Rough figures, taken from calculations and perturbed at random

ZnS in F-43m, migration of interstitial Br, zinc-blende, charge -1 / approximate r2SCAN / diffusion barrier (in all three dimensions): 0.34 eV
Ge, interstitial K atoms with charge +1, diamond-cubic / approximate r2SCAN / migration barrier (in all three dimensions): 1.52 eV
TiO2 in I41/amd, +3 state of Mn interstitial, anatase, unpaired electrons: 4 / approximate r2SCAN / migration barrier (in all three dimensions): 0.84 eV
hcp Ti, substitutional Re on the Ti sublattice diffusing with a Ti vacancy / approximate r2SCAN / migration barrier (within the (0 0 1) plane): 0.84 eV
BeO in P63mc, sodium migration by the vacancy mechanism, wurtzite, on Be's site, paired with a vacancy of Be, charge -3 / approximate r2SCAN (remark: The guest and the vacancy have formal charges of one sign, so they may repel, and be kept together only by the definition) / migration barrier (within the (0 0 1) plane): 1.21 eV
HfZrO4, Cu(i)(+1), ordered ferroelectric / approximate r2SCAN / migration barrier (along [1 0 0]): 1.07 eV
C in Fd-3m, Pt interstitial carrying total charge 0, diamond-cubic / approximate HSE06 / hopping barrier for long-range diffusion (in all three dimensions): 4.52 eV
Al2O3, Zn(i), q = 0, θ-phase / approximate r2SCAN / migration energy (along [0 1 0]): 0.62 eV
bixbyite Y2O3, Ta atom at an interstitial site in charge state +2, unpaired electrons: 3 / approximate r2SCAN (remark: If the spin changes on the way, to 1 unpaired electrons, the barrier in r2SCAN could be as low as 2.12 eV; If the spin changes on the way, to 1 unpaired electrons, the barrier in HSE06 could be as low as 2.26 eV) / migration barrier (in all three dimensions): 2.35 eV
TiSi2 in Fddd, Al_Ti–V_Ti pair, C54 / approximate r2SCAN / energy barrier for diffusion (excluding formation) (within the (0 0 1) plane): 3.72 eV
wurtzite GaN, Sn_Ga–V_Ga pair [-2] / approximate r2SCAN / long-range migration barrier (within the (0 0 1) plane): 2.73 eV
GaSb in F-43m, B hopping via vacancies, zinc-blende, on Ga's site, paired with a vacancy of Ga, charge -3 / approximate r2SCAN / migration barrier (in all three dimensions): 2.58 eV
ZnO in P63mc, S interstitial in charge state 0, wurtzite / approximate r2SCAN / kinetic barrier to long-range diffusion (in all three dimensions): 0.85 eV
hafnon, HfSiO4, +2 state of interstitial Zr / approximate r2SCAN / activation energy for migration (along [0 0 1]): 0.03 eV
GaAs, interstitial F, q = -1, zinc-blende / approximate HSE06 / migration barrier (in all three dimensions): 1.39 eV
AlN, Ge interstitial in the +4 charge state, wurtzite / approximate r2SCAN (remark: In r2SCAN a form with the displaced host atom further from the guest, or the host further rearranged, lies up to 0.5 eV below the lowest compact form) / migration barrier (within the (0 0 1) plane): 2.64 eV